Estimates from a network trained on simulations for materials that may not exist (not simulated directly)

| crystal | method | remark | static dielectric constant |
|---|---|---|---|
| amorphous N57Si37O6 at 2.838 g/cm³ | ML-r²SCAN | a learned potential made the glass | 7.6 |
| amorphous 43.1TiO2-20.9Nb2O5-26.1PbO-9.8Lu2O3 (mol%) | ML-r²SCAN | a learned potential made the glass | 23.9 |
| amorphous 86.9Bi2O3-13.1TiO2 (mol%) | ML-r²SCAN | a learned potential made the glass | 26.3 |
| amorphous 57.1SnO2-23.6In2O3-19.3Ga2O3 (mol%) | ML-r²SCAN | a learned potential made the glass | 14.5 |